Crystal & Symmetry & Case & Method & Remark & Transition level above valence band (0/-1) [eV] \\
\hline
calcium metasilicate & C2/c & N$_{\mathrm{O}}$ center & ML-r2SCAN with HSE06 band edges & further charges may be stable & 2.28 \\
MgMoO4 & C2/m & Nb on Mo's site & ML-r2SCAN with HSE06 band edges & further charges may be stable & 1.72 \\
platinum tetrafluoride & Fdd2 & S$_{\mathrm{F}}$ center & ML-HSE & further charges may be stable & 2.96 \\
CdMgO$_{2}$ & Cm & Li$_{\mathrm{Mg}}$ center & ML-DD-RSH-CAM & further charges may be stable & 1.84 \\
AlGa$_{3}$P$_{4}$ & I$\bar{4}$2m & Ge$_{\mathrm{P}}$ center & ML-HSE & further charges may be stable & 0.49 \\
Rb3AlAs2 & Ibam & Ca on Rb's site & ML-r2SCAN with HSE06 band edges & further charges may be stable & 1.29 \\
PtIn2GeS5 & P32 & Ge on Pt's site & ML-HSE & further charges may be stable & 1.22 \\
ZnCd$_{7}$Te$_{8}$ & F$\bar{4}$3m & Li$_{\mathrm{Cd}}$ center & ML-r2SCAN+rVV10 with HSE06 band edges & further charges may be stable & 0.06 \\
LuYO$_{4}$ & Cm & N$_{\mathrm{O}}$ center & ML-r2SCAN with HSE06 band edges & further charges may be stable & 2.66 \\
PtO$_{2}$N$_{2}$ & R$\bar{3}$m & F$_{\mathrm{O}}$ center & ML-r2SCAN+rVV10 with HSE06 band edges & further charges may be stable & 2.68 \\
indium telluride chloride & Pnnm & Mg$_{\mathrm{In}}$ center & ML-HSE & further charges may be stable & 0.77 \\
C$_{4}$H$_{7}$ClN$_{2}$Li$_{2}$O$_{4}$S & Imma & V$_{\mathrm{N}}$ center & ML-DD-RSH-CAM & further charges may be stable & 4.24 \\
C12H10FN3O & P21 & S on F's site & ML-DD-RSH-CAM & further charges may be stable & 3.16 \\
tantalum oxynitride & C2/m & Ti$_{\mathrm{Ta}}$ center & ML-HSE & further charges may be stable & 0.52 \\
SnZnAsP & I2$_{1}$2$_{1}$2$_{1}$ & C$_{\mathrm{As}}$ center & ML-DD-RSH-CAM & further charges may be stable & 0.00 \\
Sc4SeS5 & C2/m & Mg on Sc's site & ML-DD-RSH-CAM & further charges may be stable & 0.29 \\
magnesium titanate & Ibca & Li$_{\mathrm{Mg}}$ center & ML-HSE & further charges may be stable & 0.86 \\
BaNi$_{2}$As$_{2}$O$_{8}$ & P2$_{1}$/c & V$_{\mathrm{As}}$ center & ML-r2SCAN with HSE06 band edges & further charges may be stable & 2.47 \\
SrO & Fm-3m & Eu on Sr's site & ML-r2SCAN+rVV10 with HSE06 band edges & further charges may be stable & 4.78 \\
4M-yttrium fluoroselenide & - & Mg$_{\mathrm{Y}}$ center & ML-r2SCAN with HSE06 band edges & further charges may be stable & 0.41 \\
AgBi2Se3Cl & P21/m & I on Se's site & ML-HSE & further charges may be stable & 1.28 \\
cadmium germanium arsenide & I$\bar{4}$2d & Ga$_{\mathrm{Ge}}$ center & ML-HSE & further charges may be stable & 0.01 \\
Sn$_{3}$P$_{2}$O$_{4}$ & P3 & C$_{\mathrm{P}}$ center & ML-r2SCAN with HSE06 band edges & further charges may be stable & 0.16 \\
BaCu6Ge2S8 & Pbcm & V on Cu's site & ML-HSE & further charges may be stable & 1.83 \\